Approximate values from a learned model (not simulated directly):

Calculations on the Ag$_{2}$SO$_{4}$(011)/Ba$_{3}$P$_{2}$O$_{8}$(0001) interface with ML-r²SCAN+rVV10 yield an interface dipole of 2.20 eV. With ML-r²SCAN+rVV10, we obtain for the Ca$_{3}$Ti$_{2}$O$_{7}$(100)/Ca$_{2}$Si(001) interface an interface dipole of -1.31 eV. With ML-r²SCAN+rVV10, we obtain for Fm-3m ScN(100) on P4/nmm ThOS(001) an interface dipole of -0.88 eV. Calculations on F-43m AlP(111)A on P-3m1 MgBr2(0001) with ML-r²SCAN+rVV10 yield an interface dipole of 0.64 eV.